LaPt6Si4 (P-6m2) by ML-r²SCAN -> bulk modulus 197 GPa
amorphous Bi72Nb28 oxynitride with 59% N by ML-r²SCAN (remark: a learned potential made the glass) -> static dielectric constant 31.5
AlSb(001)–TaRh3 interface by ML-r2SCAN with HSE06 band edges (remark: this method failed a lab check) -> electron barrier 1.09 eV
KTaO3/SrZrO3 heterostructure, coherently strained to (001)-oriented SrTiO3 by an ML model of a dielectric-dependent hybrid+SOC (remark: this method failed a lab check) -> electron barrier from the first layer into the second 1.93 eV
melt-quenched amorphous Si0.79Ta0.21OxNy (N/(N+O) = 0.75) by ML-r²SCAN (remark: a learned potential made the glass) -> static dielectric constant 10.4
Y6Ge3S14 (P3), (01-11)-oriented surface by ML-r²SCAN -> ionization energy 5.32 eV
SrO2 (I4/mmm) by ML-r2SCAN0 -> electronic permittivity 2.79
CrOs3 (P63/mmc), (11-28) surface by ML-r²SCAN -> work function 4.84 eV
AlGaN2(0001)–Rh2P interface by ML-r²SCAN -> interface energy 1.95 J/m²
melt-quenched amorphous As6Te59Zn35 by ML-r2SCAN with HSE06's shift (remark: a learned potential made the glass; this method failed a lab check) -> estimated Tauc gap 1.07 eV
melt-quenched amorphous Al0.63Ti0.29Mg0.08O1.605 by ML-r2SCAN+rVV10 (remark: a learned potential made the glass) -> Young's modulus 144 GPa
Sc2Co2In (Cmmm), (001) surface by ML-r²SCAN -> work function 3.74 eV
AgSbSeO2F6 (P2_1/c) by ML-r²SCAN -> electronic permittivity 2.53
Fd-3m HfMo2(100) on Pbcn CaNb2O6(110) by ML-r2SCAN+rVV10 with HSE06 band edges (remark: this method failed a lab check) -> electron barrier 0.84 eV
Zr8CuGe6 (Amm2) by ML-r²SCAN -> phonon-limited resistivity at 300 K 52 μΩ cm
ordered Mg0.25Zn0.75S (P-43m), V_Zn, in the growth regime where the defect forms most readily by ML-r2SCAN with HSE06 band edges (remark: further charges may be stable) -> formation energy with Fermi level in mid gap 1.52 eV